Surrogate-model predictions

| Compound | Functional | Remark | Result |
|---|---|---|---|
| Pm-3m CoGa(110) on I-42d CuAlTe2(110) | ML-r2SCAN+rVV10 | this method failed a lab check: work of separation | ideal work of separation (W<sub>sep</sub>) 1.21 J/m2 |
| K (110)/KMgF<sub>3</sub> (110) (cubic perovskite type) stack | ML-r2SCAN+rVV10 | this method failed a lab check: a work of adhesion's change between two substrates | separation work 0.38 J/m2 |
| P-421m AgYTe2(101) on I4/mmm Ba2PbO4(110) | ML-r2SCAN+rVV10 | - | ideal work of separation (W<sub>sep</sub>) 1.13 J/m2 |
| Ca<sub>4</sub>As<sub>2</sub>O (001) (I4/mmm) deposited on CuGaO<sub>2</sub> (01-12) (R-3m) | ML-r2SCAN+rVV10 | - | ideal work of separation (W<sub>sep</sub>) 0.98 J/m2 |
| PtSe<sub>2</sub> (0001) (P-3m1) deposited on ThSiO<sub>4</sub> (100) (I4<sub>1</sub>/amd) | ML-r2SCAN+rVV10 | this method failed a lab check: work of separation | ideal work of separation (W<sub>sep</sub>) 0.47 J/m2 |
| Nb<sub>3</sub>Au (110) (Pm-3n) deposited on V<sub>2</sub>GaC (0001) (P6<sub>3</sub>/mmc) | ML-r2SCAN+rVV10 | - | ideal work of separation (W<sub>sep</sub>) 4.86 J/m2 |
| Hf (0001) (P6<sub>3</sub>/mmc) deposited on CdSe (111)A (F-43m) | ML-r2SCAN+rVV10 | this method failed a lab check: work of separation | ideal work of separation (W<sub>sep</sub>) 2.5 J/m2 |
| TiAl(101) on Bi2O3(010) (bismite structure) | ML-r2SCAN+rVV10 | this method failed a lab check: a work of adhesion's change between two substrates | separation work 1.7 J/m2 |